Wherever a method is named below, the value is a machine-learned estimate of what it would give, not a calculation or measurement. Some random noise has been added.

For a single B interstitial at the interface of amorphous AlO1.29N0.14 on Si(001) (remark: an idealized interface; a learned potential made the glass), we find the surrogate r2SCAN segregation energy (final minus initial energy as the dopant leaves the semiconductor interior for the best interface site) to be -0.24 eV.
Estimated segregation energy (best interface site versus semiconductor bulk, negative values favour pile-up) for Sc at an interstitial site at the junction of Nb5Si3 (relaxed from COD 1528784) and SiGe(001) (remark: an idealized interface) (surrogate r2SCAN): about -3.09 eV.
Note that the surrogate HSE06 binding energy (cost of moving the two defects far apart, all species neutral) for an interstitial Au atom and interstitial F in adjacent positions in the SiGe, ordered as zinc blende (the real alloy is random) lattice is 1.2 eV.
With exchange and correlation described by surrogate HSE06, the pair binding strength (energy by which the neutral pair lies below its separate neutral constituents) for Zr on the Ti sublattice with interstitial Au as its nearest neighbour in TiO2 (P42/mnm) is about 0.3 eV.
With surrogate r2SCAN, the relaxed film-substrate work of separation for W(110) on ZrC(001) (rock salt structure) with 1.1e15 C atoms per square centimetre between them (remark: not checked against measurements) is 3.61 J/m2.
The surrogate r2SCAN result for the interfacial dopant segregation energy of N at a site normally held by Si placed at the Cr3Ga-on-Si(111) interface (remark: an idealized interface) is about -2.5 eV.
Applied to monolayer MoS2 containing the Na_Mo substitutional defect and a single H atom replacing S as nearest neighbours, surrogate HSE06 gives the complex binding energy (sum of the two neutral formation energies minus that of the neutral pair) as 1.6 eV.
Q: What is the surrogate HSE06 binding energy (cost of moving the two defects far apart, all species neutral) for the Zr_i defect and H at a site normally held by As in adjacent positions in the zinc-blende GaAs lattice? A: 1.93 eV.
Evaluating the interface segregation energy for an extra Fe atom between lattice sites at the boundary between Si(111) and a film of Mo3Si (remark: an idealized interface) with surrogate r2SCAN gives -1.11 eV.
For a system consisting of the first-neighbour pair formed by a single Sc interstitial and the Ba-on-Ge substitution in SiGe, ordered as zinc blende (the real alloy is random), the surrogate HSE06 binding energy (energy released when two neutral defects form a neutral pair) is 2.6 eV.
Within surrogate HSE06, the pair binding strength (energy by which the neutral pair lies below its separate neutral constituents) for a defect pair in germanium with an interstitial Ni atom next to the Se_Ge substitutional defect comes to 1.09 eV.
For reference, the surrogate HSE06 defect binding energy (pair and separate parts all uncharged, positive means bound) for a single B atom replacing In in the first coordination shell of the Ba-on-Zn substitution in crystalline InGaZnO4, with Ga and Zn ordered in rows is 1.3 eV.
Modelling S substituting for Si at the interface of Si(001) with an overlayer of PdGa5 (relaxed from COD 1522867) (remark: an idealized interface) with surrogate r2SCAN, one finds that the segregation energy per dopant atom is -2.4 eV.
Applied to Pt(111) on O-ended delafossite-type PtCoO2(0001) with 1.3e15 H atoms per square centimetre where the two meet (remark: this method has passed no lab check, and failed one on pairs that react), surrogate r2SCAN+rVV10 gives the film-substrate work of separation (including relaxation, with the impurity remaining on the surface where it is more stable) as 1.05 J/m2.
Using surrogate HSE06, we find that the defect binding energy (pair and separate parts all uncharged, positive means bound) for silicon containing a substitutional N atom and Mg on the Si sublattice as nearest neighbours is 2.7 eV.
For one Co atom in an interstitial position added to the vacancy-dopant cluster BV in Ge (Fd-3m) (remark: all defects neutral), the incremental interstitial binding energy at the surrogate HSE06 level of theory is 4.2 eV.
Question: For substitutional B as a nearest neighbour of the Al_Ge substitutional defect in Ge, what is the defect binding energy (pair and separate parts all uncharged, positive means bound) in surrogate HSE06? Answer: 0.2 eV.
